Q: What does ML-r2SCANh give for Zr2Zn3Ge4N10 (P31m) (remark: without LO-TO splitting)?
A: The top zone-centre optical mode is 853 cm^-1.

Task: estimate the ML-r²SCAN result for hexagonal RhIrZn₄Ge₂ (P6̄m2, No. 187).
Answer: plasma frequency ωp 5.3 eV

Task: estimate the ML-r2SCAN with hybrid band edges result for amorphous Sr0.5Zn0.5O0.73N0.18 on InSb (remark: a learned potential made the glass; this method failed a lab check).
Answer: conduction band offset (barrier for electrons) 1.6 eV

Q: What does ML-r2SCAN+rVV10 with HSE06 band edges give for Ga on the Te site in monoclinic Ca₅MgTe₆ (C2/m, No. 12) (under the most favorable growth conditions for the defect) (remark: further charges may be stable)?
A: The defect formation enthalpy with the Fermi energy at midgap is 2.5 eV.

Task: estimate the ML-r2SCAN+rVV10 result for magnesium indium tin silicon oxide glass (In/(Mg+In+Sn+Si) = 0.25, Sn/(Mg+In+Sn+Si) = 0.21, Si/(Mg+In+Sn+Si) = 0.19) (remark: a learned potential made the glass).
Answer: formation energy per atom -2.4 eV/atom

Task: estimate the ML-HSE06 result for trigonal MnSnVO₆ (P3̄1c, No. 163).
Answer: ε_inf 6.8

Task: estimate the ML-r2SCAN+rVV10 result for zirconium lanthanum aluminum oxide glass (La/(Zr+La+Al) = 0.43, Al/(Zr+La+Al) = 0.11) (remark: a learned potential made the glass).
Answer: modulus of elasticity in tension 106 GPa

Q: What does ML-r2SCAN+rVV10 give for the (0001) surface of CaZnTeS (P3m1)?
A: The surface formation energy is 0.4 J m⁻².